{"formula": "Na2Se4O13", "sg": "C2/m", "xc": "ML-DFT-r2SCAN", "electron effective mass m* [m0]": 0.8}
{"formula": "amorphous Nb0.8Ti0.2O2.4 on GaN", "xc": "ML-r2SCAN with hybrid band edges", "remark": "a learned potential made the glass; this method failed a lab check", "CBO (Nb0.8Ti0.2O2.4 − GaN) [eV]": 0.8}
{"formula": "Ta2Nb3W", "sg": "Cmmm", "case": "neutral W vacancy defect (Vac_W), W-rich limit", "xc": "ML-DFT-r2SCAN", "energy of formation [eV]": 3.0}
{"formula": "CuPd", "sg": "Pm-3m", "xc": "ML-DFT-r2SCAN", "enthalpy of formation [eV/atom]": -0.1}
{"formula": "RbCeAuS3", "sg": "Cmcm", "xc": "ML-DFT-r2SCAN", "total (electronic + ionic) dielectric constant": 16}
{"formula": "GdB6 on top of BeTe(001)", "xc": "ML-DFT-r2SCAN", "interfacial energy [J/m^2]": 0.6}
{"formula": "SnSi2As3", "sg": "C2/m", "case": "(10-1) facet, from the bulk band edges", "xc": "ML-DFT-HSE06", "valence band maximum below the vacuum level [eV]": 5.1}
{"formula": "amorphous silicon-arsenic-sulfur (17 at.% Si, 8 at.% As and 75 at.% S)", "xc": "ML-r2SCAN+rVV10", "remark": "a learned potential made the glass", "formation energy per atom [eV/atom]": -0.3}
{"formula": "TlMnSi2Se4", "sg": "I422", "xc": "ML-DFT-r2SCAN", "estimated E_g [eV]": 1.3}
{"formula": "KTaO3/La0.5Bi0.5In0.5Y0.5O3 heterojunction, strained to SrSn0.5Ti0.5O3 (001)", "xc": "an ML model of a dielectric-dependent hybrid + SOC", "remark": "this method failed a lab check", "CBO (La0.5Bi0.5In0.5Y0.5O3 − KTaO3) [eV]": 1.3}
{"formula": "La4Rh3 on ZnTe(001)", "xc": "ML-r2SCAN with HSE06 band edges", "remark": "this method failed a lab check", "electron injection barrier [eV]": 0.5}
{"formula": "C20H20O6", "sg": "P-1", "xc": "ML-DFT-HSE06", "estimated E_g [eV]": 3.8}
{"formula": "YScNb2In6Ag", "sg": "F-43m", "xc": "ML-DFT-r2SCAN", "compression modulus [GPa]": 91}
{"formula": "monolayer HfSe2 on NbN(100)", "xc": "ML-r2SCAN+rVV10 with HSE06 band edges", "remark": "this method failed a lab check", "electron injection barrier [eV]": 0.2}
{"formula": "Ni impurity in Ta at T = 800 K", "xc": "ML-DFT-r2SCAN", "GB segregation free energy [eV]": -1.3}
{"formula": "Li2ZnGa4SiO10", "sg": "P-3m1", "case": "(01-12) facet", "xc": "ML-DFT-PBEsol", "valence band maximum below the vacuum level [eV]": 6.2}
{"formula": "BaP3", "sg": "C2/m", "case": "As on P's site", "xc": "ML-r2SCAN+rVV10 with HSE06 band edges", "remark": "further charges may be stable", "ε(+1/0) − E_v [eV]": 0.0}
{"formula": "amorphous As80Mo14Li6 oxide", "xc": "ML-r2SCAN+rVV10", "remark": "a learned potential made the glass", "ρ [g/cm^3]": 4.2}
{"formula": "C11H12Cl2N2Se2", "sg": "Fdd2", "xc": "ML-r2SCAN+rVV10", "m_h* [m0]": 6}
{"formula": "Ba3Au2Zn7", "sg": "I4/mmm", "xc": "ML-DFT-r2SCAN", "estimated E_g [eV]": 0.0}
{"formula": "Re2OsSi3", "sg": "P3", "xc": "ML-DFT-r2SCAN", "enthalpy of formation [eV/atom]": -0.3}
{"formula": "La3CuIn", "sg": "P21/m", "case": "(013) facet", "xc": "ML-DFT-r2SCAN", "γ_surf [J/m^2]": 0.8}
{"formula": "AuCu on top of Si(001)", "xc": "ML-DFT-r2SCAN", "interfacial energy [J/m^2]": 0.6}
{"formula": "WP2 on top of c-BN(110)", "xc": "ML-r2SCAN with HSE06 band edges", "remark": "this method failed a lab check", "electron injection barrier [eV]": 3.0}